Rough figures, taken from calculations and perturbed at random.

For the conduction band offset of InSe with respect to Mo0.5W0.5S2 for InSe on Mo0.5W0.5S2, the approximate r²SCAN+rVV10 with HSE06 band edges value is about 0.44 eV.
For the conduction band offset of LaOBr with respect to In2Se3-oct for a vertical LaOBr/In2Se3-oct heterostructure of monolayers, the approximate r²SCAN+rVV10 with HSE06 band edges value is about 2.9 eV.
The predicted conduction band offset of WTeSe with respect to BiTeCl for a vertical WTeSe/BiTeCl heterostructure of monolayers (remark: unreliable, as it has next to no gap), using approximate r²SCAN+rVV10 with HSE06 band edges, is 0.71 eV.
For a system consisting of a vertical WTeS/In2Se3-oct heterostructure of monolayers, the approximate r²SCAN+rVV10 with HSE06 band edges conduction band offset of WTeS with respect to In2Se3-oct is about 0.9 eV.
The short answer is that the approximate r²SCAN+rVV10 with HSE06 band edges conduction band offset of MgAl2Se4 with respect to MoTe2 for a vertical MgAl2Se4/MoTe2 heterostructure of monolayers is about 0.4 eV.
We consider a vertical In2Se3-oct/GeSe heterostructure of monolayers (remark: unreliable, as it has next to no gap), for which the approximate r²SCAN+rVV10 with HSE06 band edges conduction band offset of In2Se3-oct with respect to GeSe is -1.2 eV.
Property: conduction band offset of WTe2 with respect to Mo0.5W0.5Te2; system: a vertical WTe2/W0.5Mo0.5Te2 heterostructure of monolayers; approximate r²SCAN+rVV10 with HSE06 band edges value: about -0.3 eV.
The approximate r²SCAN+rVV10 with HSE06 band edges prediction for the conduction band offset of MoSe2 with respect to phosphorene of MoSe2 on phosphorene is 0.35 eV.
For reference, the approximate r²SCAN+rVV10 with HSE06 band edges conduction band offset of GaGeTe with respect to InSe for GaGeTe on InSe is 0.1 eV.
For a system consisting of a vertical ZrSeS/W0.75Mo0.25Se2 heterostructure of monolayers, the approximate r²SCAN+rVV10 with HSE06 band edges conduction band offset of ZrSeS with respect to Mo0.25W0.75Se2 is -0.76 eV.
For a vertical GaTe/MoSTe heterostructure of monolayers, the conduction band offset of GaTe with respect to MoSTe at the approximate r²SCAN+rVV10 with HSE06 band edges level of theory is -0.01 eV.
As for a vertical W0.5Mo0.5Se2/GaS heterostructure of monolayers, the conduction band offset of Mo0.5W0.5Se2 with respect to GaS with approximate r²SCAN+rVV10 with HSE06 band edges comes out at 0.2 eV.
The approximate r²SCAN+rVV10 with HSE06 band edges result for the conduction band offset of WS2 with respect to Mo0.25W0.75Te2 of a vertical WS2/W0.75Mo0.25Te2 heterostructure of monolayers is -0.2 eV.
